1. amorphous Sm₀.₇Ta₀.₃O₁.₈/ML MoS₂ interface: ML-r2SCAN with hybrid band edges (remark: a learned potential made the glass; this method failed a lab check; 4f levels left out) CBO (Sm₀.₇Ta₀.₃O₁.₈ relative to MoS₂) 3.03 eV